Surrogate-model predictions

## 4H-silicon carbide, Co–Cl complex (Coᵢ–Cl_{C})
estimated DFT-HSE06 results
binding energy for neutral defects (energy cost of separating the pair): 1.37 eV

## baddeleyite-type hafnium oxide, N–N complex (Nᵢ–Nᵢ)
ML-estimated DFT-HSE06 results
remark: shallow levels aren't counted
(0/2−) transition level above the valence band: 3.18 eV

## Al2O3 (C2/m), As migration by the interstitial mechanism, θ-phase, charge +1
estimated DFT-r2SCAN results
migration barrier: 0.44 eV